These calculated values have been blurred a little, so none is exact.

The ideal work of separation for a P2<sub>1</sub>2<sub>1</sub>2 Pd<sub>7</sub>Se<sub>4</sub>(010)/Pm-3m Ba<sub>3</sub>SnO(100) stack, according to approximate r2SCAN+rVV10, is 2.35 J/m².
For the ideal work of separation for a P4/nmm PrOI(001)/R-3m RbHoS<sub>2</sub>(0001) stack, the approximate r2SCAN+rVV10 value is about 0.69 J/m².
Within the approximate r2SCAN+rVV10 approximation, the ideal work of separation for a Fd-3m C(111)/P-3m1 SnSe<sub>2</sub>(0001) stack takes the value 2.5 J/m².
At the approximate r2SCAN+rVV10 level, the ideal work of separation for a Pnnm CuSe<sub>2</sub>(101)/P2<sub>1</sub>/m ZrTe<sub>3</sub>(001) stack is about 0.53 J/m².
Method: approximate r2SCAN+rVV10; property: ideal work of separation; structure: Ag(001) on BiOCl(001) (matlockite structure) (remark: this method failed a lab check: a work of adhesion's change between two substrates); value: about 0.18 J/m².
Here the ideal work of separation for CuAu(101) on ruthenium diboride-structured OsB<sub>2</sub>(210) is given by approximate r2SCAN+rVV10 as 2.74 J/m².
If approximate r2SCAN+rVV10 is used for Im-3m Nb(110) on Pm-3m RbHgF3(110) (remark: this method failed a lab check: work of separation), the resulting ideal work of separation is 3.68 J/m².
What does approximate r2SCAN+rVV10 give for the ideal work of separation of a Pnnm PtGe<sub>2</sub>(110)/Fm-3m Co(110) stack? 2.7 J/m².
The approximate r2SCAN+rVV10 prediction for the ideal work of separation of Cu3Au(111) on Ti-ended TiB2(0001) (aluminium diboride structure) is 4.31 J/m².
Note that the approximate r2SCAN+rVV10 ideal work of separation for Pt(111) on rock salt-structured LiCl(001) (remark: this method failed a lab check: a work of adhesion's change between two substrates) is about 0.22 J/m².
Approximate r2SCAN+rVV10 | a R-3c ScBO<sub>3</sub>(10-14)/P-31m Li<sub>2</sub>ZrF<sub>6</sub>(10-10) stack | ideal work of separation | 0.7 J/m²
Note on I4/mcm W2B(001) on P63/mmc CuAlO2(10-10) (remark: this method failed a lab check: work of separation): ideal work of separation with approximate r2SCAN+rVV10 is about 2.3 J/m².
The value we adopt for the approximate r2SCAN+rVV10 ideal work of separation of Mo(110) on TaN(10−10) (tungsten carbide type) is 3.3 J/m².
Within the approximate r2SCAN+rVV10 approximation, the ideal work of separation for a Cmcm SrSn(010)/Aea2 Si<sub>2</sub>CN<sub>4</sub>(100) stack (remark: this method failed a lab check: work of separation) takes the value 1.03 J/m².
Q: What is the approximate r2SCAN+rVV10 ideal work of separation for a C2/m Ta<sub>2</sub>Te<sub>3</sub>(20-1)/Fm-3m HfO<sub>2</sub>(110) stack (remark: this method failed a lab check: work of separation)? A: about 0.48 J/m².
Within the approximate r2SCAN+rVV10 approximation, the ideal work of separation for a Pnma Cr<sub>3</sub>C<sub>2</sub>(001)/I4<sub>1</sub>/a BaWO<sub>4</sub>(001) stack (remark: this method failed a lab check: work of separation) takes the value 2.2 J/m².
If you need the ideal work of separation for Fm-3m Au(111) on C2/c BeP2(110) (remark: this method failed a lab check: work of separation), approximate r2SCAN+rVV10 gives 1.6 J/m².
The ideal work of separation that approximate r2SCAN+rVV10 assigns to P-3m1 BaMg2As2(0001) on Cmcm La3TaO7(110) is about 1.40 J/m².
